Values estimated by a neural network for known or invented materials

| crystal | space group | functional | estimated energy gap [eV] |
|---|---|---|---|
| ordered Sr0.25Ca0.75BeSi2O6 | P2, monoclinic | ML-HSE06 hybrid DFT | 7.10 |
| CsPSeS2 | Immm | ML-HSE06 hybrid DFT | 2.51 |